compound & symmetry & system & theory & energy to exchange two nearby atoms [eV] \\
\hline
CaFeIrC₂ & Cm & paired Ca-on-Fe and Fe-on-Ca antisites, charge: 0 & ML-r2SCAN & 3.83 \\
BaHf(PO₄)₂ & C2/m & paired Ba-on-Hf and Hf-on-Ba antisites, charge: 0 & ML-r2SCAN & 4.96 \\
CrMn2FeN & P4/mmm & Cr and N on each other's sites, charge: 0 & ML-r2SCAN & 5.31 \\
MnRh₃Sb₄ & C2/m & paired Sb-on-Rh and Rh-on-Sb antisites, charge: 0 & ML-r2SCAN & 2.77 \\